Estimated by a model fitted to DFT

Pt3Sn(111) on tetragonal zirconia-structured HfO2(101)
functional: surrogate r2SCAN+rVV10
remark: this method failed a lab check: a work of adhesion's change between two substrates
interfacial work of separation: 0.94 J/m²

hexagonal MnAs(10-10) on cubic YNi2(100)
functional: surrogate r2SCAN+rVV10
interfacial work of separation: 2.55 J/m²

tetragonal In(110) on trigonal BaMg2Sb2(0001)
functional: surrogate r2SCAN+rVV10
remark: this method failed a lab check: work of separation
interfacial work of separation: 0.69 J/m²

orthorhombic Pd3Te2(010) on tetragonal Ga2Te5(101)
functional: surrogate r2SCAN+rVV10
remark: this method failed a lab check: work of separation
interfacial work of separation: 0.9 J/m²

cubic Cu(110) on rhombohedral SnSb2Te4(0001)
functional: surrogate r2SCAN+rVV10
remark: this method failed a lab check: work of separation
interfacial work of separation: 1.21 J/m²

tetragonal FePt(100) on hexagonal ZrB2(10-11)
functional: surrogate r2SCAN+rVV10
interfacial work of separation: 3.84 J/m²

tetragonal CoSn2(100) on hexagonal TiB2(0001)
functional: surrogate r2SCAN+rVV10
interfacial work of separation: 3.25 J/m²

tetragonal TiAl(110) on cubic CsCl(100)
functional: surrogate r2SCAN+rVV10
remark: this method failed a lab check: work of separation
interfacial work of separation: 0.59 J/m²